Surrogate-model predictions

ML-HSE06 run on HfZrO4 in Pc, La_Zr-Se_O pair, an ordered alloy finished: fixed-charge binding energy for La_Zr(-1) + Se_O(+6) → La_Zr–Se_O(+5) = 1.42 eV